ML-r2SCAN gives Mg8RhAu2 (space group No. 71) an estimated bandgap of 0.00 eV. ML-r²SCAN+rVV10 gives Tl2LaAs4O12Cl (space group No. 148) an estimated bandgap of 3.77 eV. ML-r2SCAN gives Ta6VTi (space group I4/mmm) an estimated bandgap of 0.00 eV. ML-r2SCAN predicts that SrZnS2 (space group No. 14) has an estimated bandgap of 2.86 eV.